Surrogate-model predictions

{"formula": "ordered Hf0.5Zr0.5O2", "sg": "Pc, No. 7", "case": "V_{Hf}-O_{Hf} associate, atomically ordered alloy", "xc": "ML-HSE06", "binding energy (positive if they attract) (O_Hf(+1) + v_Hf(0) → O_Hf–v_Hf(+1)) [eV]": 1.07}
{"formula": "Ge", "case": "Cu_{i}-Bi_{Ge} associate", "xc": "surrogate HSE06", "remark": "shallow levels aren't counted", "transition level above valence band (+2/0) [eV]": 0.61}
{"formula": "ZnSe", "case": "V_{Se}-Y_{Zn} associate", "xc": "ML-HSE06", "binding energy (positive if they attract) (Fermi level at the conduction band's bottom) [eV]": 1.63}
{"formula": "α-quartz SiO2", "sg": "P3221", "case": "C on Si's site next to Li on Si's site", "xc": "estimated HSE06", "binding energy (positive if they attract) (C_Si(0) + Li_Si(-2) → C_Si–Li_Si(-2)) [eV]": 1.11}
{"formula": "α-SnO", "sg": "P4/nmm", "case": "Na on Sn's site next to Sc on Sn's site", "xc": "estimated HSE06", "remark": "shallow levels aren't counted", "transition level above valence band (0/-2) [eV]": 0.54}
{"formula": "monoclinic HfO2", "sg": "P2_1/c, No. 14", "case": "Na_{i}-Cd_{Hf} associate", "xc": "estimated HSE06", "binding energy (positive if they attract) (Cd_Hf(0) + Na_i(+1) → Cd_Hf–Na_i(+1)) [eV]": 0.45}
{"formula": "Si", "case": "Fe_{i}-Ag_{Si} associate", "xc": "ML-estimated HSE06", "binding energy (positive if they attract) (Ag_Si(0) + Fe_i(+1) → Ag_Si–Fe_i(+1)) [eV]": 0.87}
{"formula": "rhombohedral perovskite LaAlO3", "case": "Y_{Al}-Mn_{Al} associate", "xc": "ML-estimated HSE06", "remark": "shallow levels aren't counted", "transition level above valence band (+3/+2) [eV]": 0.15}
{"formula": "hexagonal La2O3", "case": "interstitial Re (Re_{i}) diffusion, doubly positive", "xc": "ML-HSE06", "migration barrier [eV]": 1.56}
{"formula": "cubic Y2O3", "case": "F_{i}-N_{O} associate", "xc": "surrogate HSE06", "remark": "shallow levels aren't counted", "transition level above valence band (0/-1) [eV]": 2.67}
{"formula": "bulk 2H-WSe2", "case": "interstitial Pd (Pd_{i}) diffusion, doubly positive", "xc": "ML-HSE06", "migration barrier [eV]": 1.14}
{"formula": "rutile SnO2", "sg": "P42/mnm", "case": "K on Sn's site next to interstitial Li", "xc": "ML-HSE06", "remark": "shallow levels aren't counted", "transition level above valence band (+2/+1) [eV]": 0.16}
{"formula": "sinoite (Si2N2O)", "case": "F_{O}-As_{N} associate", "xc": "ML-estimated HSE06", "remark": "shallow levels aren't counted", "transition level above valence band (+1/-1) [eV]": 3.7}
{"formula": "4H-SiC", "sg": "P63mc", "case": "Be on C's site next to P on C's site", "xc": "ML-predicted HSE06", "remark": "shallow levels aren't counted", "transition level below conduction band (+1/0) [eV]": 2.48}
{"formula": "BeO", "sg": "P63mc", "case": "Fe migration by the interstitial mechanism, wurtzite, charge +1", "xc": "surrogate HSE06", "migration barrier [eV]": 1.01}
{"formula": "β-Si3N4", "sg": "P6_3/m, No. 176", "case": "V_{N}-La_{Si} associate", "xc": "ML-estimated HSE06", "remark": "shallow levels aren't counted", "transition level above valence band (+2/0) [eV]": 1.34}
{"formula": "α-Al2O3", "case": "Sc_{Al}-C_{O} associate", "xc": "ML-HSE06", "remark": "shallow levels aren't counted", "transition level above valence band (0/-1) [eV]": 3.77}
{"formula": "GaP", "case": "K_{i}-Fe_{Ga} associate", "xc": "surrogate HSE06", "remark": "shallow levels aren't counted", "transition level above valence band (+1/0) [eV]": 0.43}
{"formula": "BN", "sg": "F-43m, No. 216", "case": "O_{N}-Fe_{B} associate", "xc": "ML-HSE06", "remark": "shallow levels aren't counted", "transition level below conduction band (+1/0) [eV]": 3.25}
{"formula": "MgO", "case": "Co_{i}-Al_{Mg} associate", "xc": "surrogate HSE06", "binding energy (positive if they attract) (between neutral defects) [eV]": 1.31}
{"formula": "InP", "case": "O_{P}-Li_{In} associate", "xc": "ML-HSE06", "binding energy (positive if they attract) (between neutral defects) [eV]": 2.19}
{"formula": "ZnTe", "sg": "F-43m", "case": "Se migration by the vacancy mechanism, zinc-blende, on Te's site, paired with a vacancy of Te, charge +2", "xc": "surrogate HSE06", "migration barrier [eV]": 1.52}
{"formula": "CaF2", "sg": "Fm-3m, No. 225", "case": "Te_{F}-Al_{Ca} associate", "xc": "surrogate HSE06", "binding energy (positive if they attract) (Al_Ca(+1) + Te_F(+5) → Al_Ca–Te_F(+6)) [eV]": 0.16}
{"formula": "anatase TiO2", "case": "interstitial F (F_{i}) diffusion, singly positive", "xc": "surrogate HSE06", "migration barrier [eV]": 2}